1. cubic Cu (111) on top of cubic BP (110): ML-r2SCAN+rVV10 with HSE06 band edges (remark: this method failed a lab check) n-SBH 1.27 eV